Machine-learning estimates for real and hypothetical materials (not simulated directly):

Formula  Symmetry  System  Theory  Remark  Result
TlAg31S16  Imm2, orthorhombic  -  ML-r²SCAN  without LO-TO splitting  highest-frequency Γ mode without LO–TO splitting 329 1/cm
magnesium metagermanate  C2/c, monoclinic  H_i, at the defect's most favorable μ limit  ML-r2SCAN with HSE06 band edges  further charges may be stable  formation energy (EF = Eg/2) 0.45 eV
Fm-3m Al(110) on P41212 TeO2(100)  -  -  ML-r2SCAN+rVV10 with HSE06 band edges  this method failed a lab check  n-SBH 1.34 eV
Ga0.75In0.25N/In0.1875Al0.375Ga0.4375N heterojunction, strained to GaN (10−10)  -  -  ML-HSE06+SOC  this method failed a lab check  VBM of In0.25Ga0.75N relative to In0.1875Al0.375Ga0.4375N 0.30 eV
(001)-oriented LaZr2Ga2 surface  I4/mmm, tetragonal  -  ML-r²SCAN  -  Ead of H using r²SCAN -0.58 eV
Ac3BiS3  P213  (110) surface  ML-r²SCAN  -  ionization potential (IP) 4.11 eV
La3Ni26P3Ir2  Pbcm, orthorhombic  -  ML-HSE06  -  estimated bandgap 0.00 eV
Tm4PbSe3  I4/mmm, tetragonal  neutral V_Se, μ_Se at the Se-rich limit  ML-r²SCAN  -  ΔEf 4.49 eV
BiIrS  Pca21, orthorhombic  -  ML-HSE06  -  estimated bandgap 1.26 eV
SrZrGeO5  C2/c, monoclinic  -  ML-r²SCAN  -  formation energy -3.00 eV atom⁻¹
Si0.5Ge0.4375Sn0.0625/MgS heterojunction, strained to Si0.78125Ge0.21875 (001)  -  -  ML-HSE06+SOC  this method failed a lab check  VBM of Si0.5Ge0.4375Sn0.0625 relative to MgS 2.49 eV
Hf2MnCrIn2Sn2  P3  -  ML-r²SCAN  -  estimated bandgap 0.00 eV
In0.5625Ga0.4375As0.125P0.875/GaAs on Al0.625Ga0.375As(001)  -  -  ML-HSE06+SOC  this method failed a lab check  CBM of GaAs relative to In0.5625Ga0.4375As0.125P0.875 -0.04 eV
(122)-oriented Ba5Sn5Pd2Pt3 surface  P-1, triclinic  -  ML-r2SCAN+rVV10  -  work function φ 3.13 eV
LaGaN2  P3121, trigonal  -  ML-r²SCAN  -  static εr 22.4
Sr2CaMoO6  I4/m, tetragonal  -  ML-HSE06  -  estimated bandgap 3.66 eV
C16H24Br2O8  P-1  -  ML-HSE06  -  estimated bandgap 4.63 eV
NaMoAs2AuO10  I-42m, tetragonal  -  ML-r²SCAN  -  bulk modulus B 53 GPa
magnesium titanate  R3c, rhombohedral  Rh_Mg  ML-r2SCAN with HSE06 band edges  further charges may be stable  acceptor ionization energy (0/-1) 4.27 eV
(100)-oriented RuIrZn surface  I4mm, tetragonal  -  ML-r²SCAN  -  surface energy γ 2.28 J/m2
Na (110) on molybdite-type MoO3 (100)  -  -  ML-r2SCAN+rVV10 with HSE06 band edges  -  n-SBH 0.29 eV
melt-quenched amorphous W0.5In0.32Zn0.18O2.16  -  -  ML-r2SCAN+rVV10  a learned potential made the glass  Young's modulus 57 GPa
trigonal GeO2 (10-10) with a KCl (110) overlayer  -  -  ML-r2SCAN+rVV10 with HSE06 band edges  -  VBM of KCl relative to GeO2 0.77 eV
YPt4B  P6/mmm  (20-21) surface  ML-r²SCAN  -  surface energy γ 1.61 J/m2
(131)-oriented SrScSi3 surface  Cmcm, orthorhombic  -  ML-LDA  -  work function φ 3.88 eV
YVGe  P-62m, hexagonal  -  ML-LDA  -  shear modulus 59 GPa
YGa in contact with AlP (001)  -  -  ML-r2SCAN with HSE06 band edges  this method failed a lab check  n-SBH 0.30 eV
TiAl (101) on GeO2 (100) (rutile type)  -  -  ML-r2SCAN+rVV10  this method failed a lab check  work of interfacial separation per unit area 3.34 J/m2
fcc platinum  -  Y in dilute solid solution  ML-r²SCAN  -  enthalpy of solution from the pure element -3.85 eV
Ba2CoNpO6  Fm-3m  -  ML-HSE06  -  estimated bandgap 2.86 eV
Al0.9375Ga0.0625As0.5P0.5/In0.875Al0.0625Ga0.0625P heterojunction, strained to InP (001)  -  -  ML-HSE06+SOC  this method failed a lab check  VBM of Al0.9375Ga0.0625As0.5P0.5 relative to In0.875Al0.0625Ga0.0625P 0.02 eV
(01-15)-oriented CaAl2As2 surface  R-3m, rhombohedral  -  an ML model of the study of adsorption in HSE06+D4 (starting from r2SCAN+rVV10's structures)  -  oxygen adsorption energy E_ads at the HSE06-D4 level -1.36 eV